Estimates, from a fitted model

# ML-estimated band-gap energy [eV]; ML-estimated Debye temperature [K]; ML-estimated melting point [K]; ML-estimated thermal conductivity k [W/m·K]; ML-estimated bulk modulus [GPa]
barium lead selenide (Ba0.3Pb0.7Se) = 1.17, 176, 1300, 0.69, 41.8
Sn0.22Ge0.78Se = 0.99, 206, 800, 0.83, 35.3
Gd1.63As0.37YO4Cl = 4.32, 356, 2000, 1.81, 106
rubidium sodium yttrium bromide (Rb2NaYBr6) = 5.26, 153, 980, 0.64, 15.6
Ba3SnS5 = 2.64, 222, 1600, 0.88, 37.7
barium scandium nitride (Ba3ScN3) = 1.27, 239, 1400, 1.39, 51
manganese tin telluride (MnSn2Te4) = 0.37, 166, 900, 0.85, 30.7
ZrS1.4Se0.6 = 1.51, 254, 1600, 6.1, 38.0
Fe3GeKO7 = 2.28, 442, 1500, 3.94, 98
N21.8O0.2H32Te4 [P-1] = 3.20, 252, 390, 1.60, 12.9
Cr3Cs2O12Te = 1.93, 221, 910, 1.78, 23.1
MgO0.95Se0.05 = 6.84, 866, 2700, 17.7, 153
Ag2CdGeSe4 = 1.42, 179, 1100, 0.55, 49.5
Ce2.97Pr0.03Fe0.1Ga1.6S7 = 2.12, 282, 1700, 1.36, 66
BiSb0.94O0.06TeSe2 = 0.27, 171, 890, 0.57, 43.7
Br4Eu2La2O3 = 2.49, 218, 1500, 1.82, 46.2
copper zinc oxide (Cu1.91Zn0.09O) = 2.40, 208, 1400, 3.12, 110
Cl2Cu2O4Sr3 = 1.45, 351, 1500, 3.05, 77
aluminum gallium arsenide (Al0.37Ga0.63As) = 1.92, 351, 1500, 12.9, 76
cadmium nickel rhenium oxide (Cd0.43Ni0.57Re2O8) = 3.19, 259, 1000, 2.34, 40.4
Si0.08AsPb0.92 = 0.19, 165, 830, 5.8, 51
Zn0.85Cd0.15Al2Se4 = 3.29, 273, 1500, 2.66, 48.3
WSe1.92O0.08 = 1.57, 231, 1600, 22.6, 51
O24Rb4S3V6 = 2.01, 341, 1000, 1.75, 36.9